Surrogate-model predictions

{"compound": "P4/nmm CuMnAs(100) on C2/c Ba2ZnO3(010)", "method": "ML-predicted r2SCAN+rVV10", "remark": "this method failed a lab check: work of separation", "work of separation [J/m²]": 0.7}
{"compound": "Nb(100) on a rhombohedral Al2O3(0001) substrate", "method": "ML-predicted r2SCAN+rVV10", "remark": "this method failed a lab check: work of separation", "work of separation [J/m²]": 2.31}
{"compound": "spinel-type MgAl2O4(001)–In(101) interface", "method": "ML-predicted r2SCAN+rVV10", "remark": "this method failed a lab check: a work of adhesion's change between two substrates", "work of separation [J/m²]": 0.43}
{"compound": "Bi4Se3(0001) on a ZnTe(110) substrate", "method": "ML-predicted r2SCAN+rVV10", "remark": "this method failed a lab check: work of separation", "work of separation [J/m²]": 0.26}
{"compound": "Pd3S(111) on a ZrSi2(001) substrate", "method": "ML-predicted r2SCAN+rVV10", "work of separation [J/m²]": 3.69}
{"compound": "Fm-3m AcH2(111) on Cmcm ScSi(010)", "method": "ML-predicted r2SCAN+rVV10", "work of separation [J/m²]": 1.48}
{"compound": "lithium metasilicate-type Li2SiO3(100)–Ca(111) interface", "method": "ML-predicted r2SCAN+rVV10", "remark": "this method failed a lab check: a work of adhesion's change between two substrates", "work of separation [J/m²]": 0.56}
{"compound": "NbRh3(111) on a Ba2MgWO6(111) substrate", "method": "ML-predicted r2SCAN+rVV10", "remark": "this method failed a lab check: work of separation", "work of separation [J/m²]": 1.83}
{"compound": "AlGaAs2(001) [zincblende (100)] on a NaYS2(10-14) substrate", "method": "ML-predicted r2SCAN+rVV10", "work of separation [J/m²]": 0.78}
{"compound": "Fm-3m Ag(110) on P-62m TaN(10-10)", "method": "ML-predicted r2SCAN+rVV10", "work of separation [J/m²]": 2.52}
{"compound": "PtGe2(110) on a SrN6(001) substrate", "method": "ML-predicted r2SCAN+rVV10", "remark": "this method failed a lab check: work of separation", "work of separation [J/m²]": 0.37}
{"compound": "PtO2(110) on a GaP(110) substrate", "method": "ML-predicted r2SCAN+rVV10", "work of separation [J/m²]": 2.27}
{"compound": "Fd-3m LaRu2(111) on I4/mmm Pt2Si(101)", "method": "ML-predicted r2SCAN+rVV10", "work of separation [J/m²]": 2.85}
{"compound": "SrSn2As2(0001) on a Bi2Te2S(0001) substrate", "method": "ML-predicted r2SCAN+rVV10", "remark": "this method failed a lab check: work of separation", "work of separation [J/m²]": 0.43}
{"compound": "FeNi(100) on a NbSb2(10-1) substrate", "method": "ML-predicted r2SCAN+rVV10", "work of separation [J/m²]": 2.36}
{"compound": "Fd-3m LaPt2(111) on Cmcm LaRh(010)", "method": "ML-predicted r2SCAN+rVV10", "work of separation [J/m²]": 2.11}